Machine-learning estimates, not calculations

| Compound | Theory | Work of separation [J/m^2] |
|---|---|---|
| I4/mmm TaNi2(110) on P63/mcm Hf5Ge3(10-11) | ML-predicted r2SCAN+rVV10 | 3.71 |
| rhombohedral Ga₂O₃(101̄1) with a K₂S(111) overlayer | ML-predicted r2SCAN+rVV10 | 1.41 |